Estimated by a model fitted to DFT

ML-predicted r²SCAN+rVV10 predicts that the ScSi (010) [Cmcm]/Ir3Si (101) [I4/mcm] interface has an ideal work of separation of 3.9 J m-2.
ML-predicted r²SCAN+rVV10 predicts that P-4m2 Si3Ge(110) [diamond structure (100)] on Fm-3m Xe(111) has an ideal work of separation of 0.2 J m-2.
ML-predicted r²SCAN+rVV10 gives the YGe (010) [Cmcm]/TbZn (100) [Pm-3m] interface an ideal work of separation of 2.4 J m-2.
ML-predicted r²SCAN+rVV10 predicts that the Nb2Se (001) [C2/m]/Os (0001) [P6_3/mmc] interface has an ideal work of separation of 2.4 J m-2.
ML-predicted r²SCAN+rVV10 gives the NbN (10-12) [P-6m2]/Sn (100) [I4_1/amd] interface an ideal work of separation of 2.9 J m-2.
ML-predicted r²SCAN+rVV10 predicts that the NbN (100) [Fm-3m]/Sb (0001) [R-3m] interface has an ideal work of separation of 0.8 J m-2.
ML-predicted r²SCAN+rVV10 gives the MgPd (110) [Pm-3m]/Sr2PdO3 (001) [Immm] interface (remark: this method failed a lab check: work of separation) an ideal work of separation of 1 J m-2.
ML-predicted r²SCAN+rVV10 predicts that the LaGaO3 (001) [Pnma]/AlInP2 (112) [P-4m2] [zincblende (110)] interface has an ideal work of separation of 1.8 J m-2.
ML-predicted r²SCAN+rVV10 predicts that the PrB6 (111) [Pm-3m]/In (101) [I4/mmm] interface has an ideal work of separation of 1.1 J m-2.
ML-predicted r²SCAN+rVV10 predicts that the Cu3TaTe4 (110) [P-43m]/Ag2SeO4 (011) [Fddd] interface has an ideal work of separation of 0.7 J m-2.
ML-predicted r²SCAN+rVV10 gives the Zn (10-10) [P6_3/mmc]/Bi (01-12) [R-3m] interface an ideal work of separation of 0.9 J m-2.
ML-predicted r²SCAN+rVV10 predicts that Pm-3m HoHg(100) on P4/mmm CuAu(001) has an ideal work of separation of 3.5 J m-2.
ML-predicted r²SCAN+rVV10 predicts that the La2Pd2O5 (100) [P4_2/m]/Sr2NBr (0001) [R-3m] interface has an ideal work of separation of 0.5 J m-2.
ML-predicted r²SCAN+rVV10 gives the AuSn (0001) [P6_3/mmc]/Li3P (0001) [P6_3/mmc] interface (remark: this method failed a lab check: work of separation) an ideal work of separation of 2 J m-2.
ML-predicted r²SCAN+rVV10 predicts that Pnma TiSi(110) on Fm-3m NaBr(110) (remark: this method failed a lab check: work of separation) has an ideal work of separation of 0.5 J m-2.
ML-predicted r²SCAN+rVV10 predicts that the HfS2 (0001) [P-3m1]/ZnS (0001)A [P6_3mc] [4H polytype] interface has an ideal work of separation of 0.4 J m-2.